Estimates, from a fitted model

K2SBr6 has an ML-estimated band gap that is 2.1 electron volts.
Na3Ge0.05Sb0.95 has an ML-estimated band gap that is 0.9 electron volts.
AuCl4Cs has an ML-estimated heat of formation that is -1.1 eV/atom.
La12B6I17 has an ML-estimated volume per atom that is 33 Å³/atom.
Pd2.956Au0.0736Ag0.0184Sn0.952 (space group Pm-3m) has an ML-estimated modulus of compression that is 140 GPa.
SbAg0.9Rb0.1Se2O7 has an ML-estimated band gap that is 3.5 electron volts.
Yb2(SiO3)3 has an ML-estimated band gap that is 5.0 electron volts.
CoCl3 has an ML-estimated melting point that is 520 K.